In2Ni8S (P4/mmm) was studied in ML-r²SCAN, where its R at λ = 550 nm equals 60.0 %.
N on Te's site in CdZnTe2 (I-42d) was studied in ML-HSE06 (remark: further charges may be stable), where its (0/1-) charge transition level below the CBM equals 1.84 eV.